Estimates for ideal, clean interfaces

formula, method, remark, interfacial work of separation [J m⁻²]
Pc Ag2ZnSiS4(010) on R-3m Ba2PCl(0001), ML-estimated r2SCAN+rVV10, -, 0.5
Mo(110) on Si3N4(0001) (β-silicon nitride structure), ML-estimated r2SCAN+rVV10, this method failed its lab check, 3.2
Cmcm YGe3(010) on Cmcm CrB(010), ML-estimated r2SCAN+rVV10, -, 4.1
CrSi2(10-10)/Cu2O(110) interface, ML-estimated r2SCAN+rVV10, -, 3.1